Approximate values from a learned model for real and hypothetical materials

ML-r²SCAN+rVV10 with HSE06 band edges predicts that a B vacancy (VB) in LaB₃Te₆ in #11 (at the allowed chemical potentials that minimize its formation energy) (remark: further charges may be stable) has a formation energy with the Fermi level at midgap of 0.5 eV.
an ML model of the study of a defect (r²SCAN, against HSE06's band edges) gives P substituting for Te (PTe) in Si₈Sb₆As₈Te₉ in #149 (remark: further charges may be stable) a defect formation enthalpy at mid-gap E_F under the growth conditions most favourable to the defect of 0.4 eV.
an ML model of the study of a defect (r²SCAN+rVV10, against HSE06's band edges) gives Ru substituting for Sn (RuSn) in SnCdAg₂Se₂S₂ in #5 (remark: further charges may be stable) a defect formation enthalpy at mid-gap E_F under the growth conditions most favourable to the defect of 2.2 eV.
ML-r²SCAN with HSE06 band edges predicts that V on Zr's site in Hf3ZrO8 in I-42m (in the growth that favours it most) (remark: further charges may be stable) has a formation energy with the Fermi level at midgap of 0.5 eV.
an ML model of the study of a defect (r²SCAN+rVV10, against HSE06's band edges) gives interstitial H in Sn3O4F4 in P-4m2 (remark: further charges may be stable) a defect formation enthalpy at mid-gap E_F under the growth conditions most favourable to the defect of -0.6 eV.
ML-r²SCAN with HSE06 band edges predicts that Sn substituting for Sb (SnSb) in ZnSb₂O₆ in #162 (at the allowed chemical potentials that minimize its formation energy) (remark: further charges may be stable) has a formation energy with the Fermi level at midgap of 1.9 eV.
ML-r²SCAN+rVV10 with HSE06 band edges gives antisite Lu on the Se sublattice (LuSe) in AgZnLuBaSe₄ in #12 (at the allowed chemical potentials that minimize its formation energy) (remark: further charges may be stable) a formation energy with the Fermi level at midgap of 4.8 eV.
an ML model of the study of a defect (r²SCAN, against HSE06's band edges) predicts that interstitial H in Cu2ZnSiS4 in I-4 (remark: further charges may be stable) has a defect formation enthalpy at mid-gap E_F under the growth conditions most favourable to the defect of 2.0 eV.